Machine-learning estimates for materials that may not exist (not simulated directly):

At the ML-r²SCAN with HSE06 band edges level, a vacancy on the selenium sublattice in tetragonal AgNi2GaSe4 (space group I-42m, tetragonal) (in the growth that favours it most) (remark: further charges may be stable) shows a formation energy for E_F in the middle of the band gap of 1.93 eV.
According to ML-r²SCAN+rVV10 with HSE06 band edges, As vacancy in Li8Cd3PoAs2P2 (space group Pccm) (in the growth that favours it most) (remark: further charges may be stable) has a formation energy for E_F in the middle of the band gap of 1.34 eV.
According to ML-r²SCAN with HSE06 band edges, antisite strontium on the barium sublattice in tetragonal Ba2SrIn2O6 (space group I4/mmm, tetragonal) (in the growth that favours it most) (remark: further charges may be stable) has a formation energy for E_F in the middle of the band gap of 0.09 eV.
According to ML-r²SCAN with HSE06 band edges, Be vacancy in BeCN2 (space group Pnma) (in the growth that favours it most) (remark: further charges may be stable) has a formation energy for E_F in the middle of the band gap of 1.72 eV.
At the ML model of the study of a defect (r²SCAN+rVV10, against HSE06's band edges) level, lead replacing tin in orthorhombic SnO (space group Pmn21, orthorhombic) (remark: further charges may be stable) shows a mid-gap defect formation energy in the most favourable chemical-potential limit of 0.32 eV.
According to ML-r²SCAN+rVV10 with HSE06 band edges, fluorine replacing sulfur in trigonal CsScS2 (space group P3121, trigonal) (in the growth that favours it most) (remark: further charges may be stable) has a formation energy for E_F in the middle of the band gap of 0.31 eV.
At the ML-r²SCAN+rVV10 with HSE06 band edges level, antimony replacing tin in orthorhombic Ag2SnTeS2 (space group Cmc21, orthorhombic) (in the growth that favours it most) (remark: further charges may be stable) shows a formation energy for E_F in the middle of the band gap of 0.58 eV.
At the ML-r²SCAN with HSE06 band edges level, S vacancy in SrAu2S4 (space group I-4) (in the growth that favours it most) (remark: further charges may be stable) shows a formation energy for E_F in the middle of the band gap of 1.28 eV.
At the ML-r²SCAN with HSE06 band edges level, a sodium self-interstitial in monoclinic Na3In2GaO6 (space group C2/m, monoclinic) (in the growth that favours it most) (remark: further charges may be stable) shows a formation energy for E_F in the middle of the band gap of 1.21 eV.
At the ML model of the study of a defect (r²SCAN+rVV10, against HSE06's band edges) level, aluminum in an interstitial position in tetragonal Ga4Sb3As (space group I-42m, tetragonal) (remark: further charges may be stable) shows a mid-gap defect formation energy in the most favourable chemical-potential limit of 2.64 eV.
According to an ML model of the study of a defect (r²SCAN, against HSE06's band edges), magnesium replacing yttrium in monoclinic YTaO4 (space group P2/c, monoclinic) (remark: further charges may be stable) has a mid-gap defect formation energy in the most favourable chemical-potential limit of 0.54 eV.
According to ML-r²SCAN+rVV10 with HSE06 band edges, a barium self-interstitial in rhombohedral Ba2SeTe (space group R-3m, rhombohedral) (in the growth that favours it most) (remark: further charges may be stable) has a formation energy for E_F in the middle of the band gap of 1.37 eV.
At the ML-r²SCAN with HSE06 band edges level, N on S's site in LaCuS2 (space group P21/c) (in the growth that favours it most) (remark: further charges may be stable) shows a formation energy for E_F in the middle of the band gap of 2.68 eV.
At the ML-r²SCAN with HSE06 band edges level, Te on Se's site in K3TaTeSe3 (space group R3m) (in the growth that favours it most) (remark: further charges may be stable) shows a formation energy for E_F in the middle of the band gap of 0.13 eV.
At the ML-r²SCAN+rVV10 with HSE06 band edges level, hydrogen in an interstitial position in monoclinic NaMg2InSe4 (space group Cm, monoclinic) (in the growth that favours it most) (remark: further charges may be stable) shows a formation energy for E_F in the middle of the band gap of 0.96 eV.
According to ML-r²SCAN+rVV10 with HSE06 band edges, a vacancy on the phosphorus sublattice in rhombohedral CdGaPTe (space group R3m, rhombohedral) (in the growth that favours it most) (remark: further charges may be stable) has a formation energy for E_F in the middle of the band gap of 1.83 eV.
At the ML-r²SCAN with HSE06 band edges level, a vacancy on the osmium sublattice in cubic NbOsSb (space group F-43m, cubic) (in the growth that favours it most) (remark: further charges may be stable) shows a formation energy for E_F in the middle of the band gap of 1.73 eV.
At the ML-r²SCAN+rVV10 with HSE06 band edges level, indium replacing cadmium in monoclinic CdHgTe2 (space group Cm, monoclinic) (in the growth that favours it most) (remark: further charges may be stable) shows a formation energy for E_F in the middle of the band gap of -0.12 eV.
According to ML-r²SCAN with HSE06 band edges, lithium replacing strontium in trigonal Sr3Al3Ge2SbO14 (space group P321, trigonal) (in the growth that favours it most) (remark: further charges may be stable) has a formation energy for E_F in the middle of the band gap of 1.31 eV.
At the ML-r²SCAN with HSE06 band edges level, F on S's site in ZrS2 (space group P42/nmc) (in the growth that favours it most) (remark: further charges may be stable) shows a formation energy for E_F in the middle of the band gap of 0.15 eV.
According to an ML model of the study of a defect (r²SCAN, against HSE06's band edges), hafnium replacing barium in cubic Ba2IrTaO6 (space group Fm-3m, cubic) (remark: further charges may be stable) has a mid-gap defect formation energy in the most favourable chemical-potential limit of 4.55 eV.
At the ML-r²SCAN with HSE06 band edges level, a vacancy on the oxygen sublattice in monoclinic AgAlTi2O6 (space group P2, monoclinic) (in the growth that favours it most) (remark: further charges may be stable) shows a formation energy for E_F in the middle of the band gap of 3.34 eV.
According to an ML model of the study of a defect (r²SCAN, against HSE06's band edges, with one trapped carrier's self-interaction removed), interstitial Al in Sc2Mo3O12 (space group C2/c) (remark: further charges may be stable) has a mid-gap defect formation energy in the most favourable chemical-potential limit of -0.24 eV.
At the ML-r²SCAN with HSE06 band edges level, a vacancy on the magnesium sublattice in cubic Mg3CaS4 (space group P-43m, cubic) (in the growth that favours it most) (remark: further charges may be stable) shows a formation energy for E_F in the middle of the band gap of 2.04 eV.